MgAlSb₂ in I4̄2d, No. 122 | ML-r2SCAN+rVV10 | elastic constant C66: 12.5 GPa